crystal & space group & case & method & remark & result \\
\hline
Y8Te3S4 & C2/m, monoclinic & - & ML-HSE06 & - & estimated band gap 0.00 eV \\
amorphous Si39Te54S7 & - & - & ML-r2SCAN+rVV10 & a learned potential made the glass & energy of formation -0.02 eV atom⁻¹ \\
1L-ZrS2 on an IrTe2 electrode & - & - & ML-r2SCAN+rVV10 & - & unrelaxed W_sep 0.28 J/m2 \\
DyCo(CN)6·4H2O & Cmcm & - & ML-HSE06 & - & optical dielectric constant 2.53 \\
Bi2Pt3O9 & P1, triclinic & - & ML-r2SCAN & - & optical dielectric constant 8.00 \\
FeNi2Pt6 & Fmmm, orthorhombic & - & ML-r2SCAN & - & plasma frequency 6.16 eV \\
KNaEr2P4S14 & C2/c, monoclinic & for T = 300 K & ML-r2SCAN & - & lattice thermal conductivity κ_pure of isotopically pure material 0.50 W/m-K \\
1L-BiOBr on an Ir(110) electrode & - & - & ML-r2SCAN+rVV10 & - & unrelaxed W_sep 0.76 J/m2 \\
Be3WN4 & Pmn21, orthorhombic & vanadium-on-beryllium substitution & an ML model of the study of a defect (r2SCAN, against HSE06's band edges, with one trapped carrier's self-interaction removed) & further charges may be stable & E_f(defect) at E_F = (E_V + E_C)/2 for the most favorable chemical potentials 1.42 eV \\
Y3MoN5 & C2/m, monoclinic & for T = 300 K & ML-r2SCAN & - & lattice thermal conductivity κ_pure of isotopically pure material 5.5 W/m-K \\
Sc8S4N & R-3m, rhombohedral & (01-12) slab & ML-r2SCAN & - & work function 3.07 eV \\
C14H8CuCl4N4O4 & P-1 & - & ML-r2SCAN+rVV10 and HSE06 & - & optical dielectric constant 3.01 \\
Sr2CdZnO6 & I4/m & - & ML-r2SCAN+U & without LO-TO splitting & maximum zone-center phonon frequency (no LO-TO splitting) 755 cm^-1 \\
ScFeIn & P-62m, hexagonal & - & ML-r2SCAN & - & estimated band gap 0.00 eV \\
Na6ZnF8 & R-3 & - & ML-HSE06 & - & estimated band gap 7.59 eV \\
Sc4Zn3Ge & R-3m & (0001) surface & ML-r2SCAN & - & surface energy 1.45 J/m2 \\
Sr2LuPt7As3 & I-4m2, tetragonal & - & ML-r2SCAN & - & E_f -0.98 eV atom⁻¹ \\
GdSc9BiTe13 & P1 & - & ML-r2SCAN & - & resistivity ρ at 300 K 79 μΩ-cm \\
Mg3Ge & P42/mnm, tetragonal & - & ML-r2SCAN & - & elastic shear modulus 24.9 GPa \\
LaNb2N3 & Immm & (110) surface & ML-r2SCAN & - & work function 2.80 eV \\
Na2BiNpSe4 & P2/m, monoclinic & (201) slab & ML-r2SCAN+rVV10 & - & surface energy 0.48 J/m2 \\
BiSbO4 & P21/c & interstitial Bi, in the growth that favours it most & ML-r2SCAN with HSE06 band edges & further charges may be stable & ΔH_f (E_F = E_VBM + E_g/2) 2.70 eV \\
Cu6AlC4 & Pmma, orthorhombic & (013) slab & ML-r2SCAN & - & surface energy 1.20 J/m2 \\
amorphous 78.7ZrO2-12.4Ta2O5-9SiO2 (mol%) & - & - & ML-r2SCAN with HSE06's shift & a learned potential made the glass; this method failed a lab check & estimated optical band gap (Tauc) 4.96 eV \\